ML estimates for known or invented materials (not calculations):

Calculations on In0.375Ga0.625As/In0.5Al0.5As0.875P0.125 on InP(001) with ML-HSE06 + SOC (remark: this method failed a lab check) yield a conduction band offset ΔEc (positive if lower in In0.375Ga0.625As) of 0.6 eV.